Machine-learning estimates for real and hypothetical materials

Task: estimate the ML-r2SCAN+rVV10 with HSE06 band edges result for the lanthanum oxybromide (001)–platinum (001) interface.
Answer: Schottky barrier Φn 2.1 eV

Task: estimate the ML-r2SCAN+rVV10 with HSE06 band edges result for the potassium tantalate (110)–thallium (0001) interface.
Answer: Schottky barrier Φn -0.5 eV

Task: estimate the ML-r2SCAN+rVV10 with HSE06 band edges result for the tantalum pentoxide (110)–nickel (111) interface.
Answer: Schottky barrier Φn 1.9 eV

Q: What does ML-r2SCAN+rVV10 with HSE06 band edges give for the zinc blende-structured silicon carbide (110)–magnesium (0001) interface?
A: The Schottky barrier Φn is 0.5 eV.

Task: estimate the ML-r2SCAN+rVV10 with HSE06 band edges result for the Ti-terminated calcium titanate (010)–rhodium (111) interface.
Answer: Schottky barrier Φn 0.8 eV

Q: What does ML-r2SCAN+rVV10 with HSE06 band edges give for the lithium gallate (100)–rhenium (0001) interface?
A: The Schottky barrier Φn is 1.6 eV.

Task: estimate the ML-r2SCAN+rVV10 with HSE06 band edges result for the lead tungstate (101)–aluminum (111) interface.
Answer: Schottky barrier Φn 1.3 eV

Q: What does ML-r2SCAN+rVV10 with HSE06 band edges give for Sb(0001) on LiF(001) (rock salt structure)?
A: The Schottky barrier Φn is 6.3 eV.